Predictions of a model fitted to DFT for possibly hypothetical materials (not simulated directly):

compound & method & remark & electron barrier [eV] \\
\hline
amorphous Be0.6Zr0.4O1.4 on GaN & ML-r2SCAN with hybrid band edges & a learned potential made the glass; this method failed a lab check & 1.9 \\